Surrogate-model predictions

Crystal  Functional  Work of separation per unit area [J/m²]
P6/mmm ScB₂(112̄0)/P6₃/mmc Cd(101̄0) stack  ML-r²SCAN+rVV10  2.15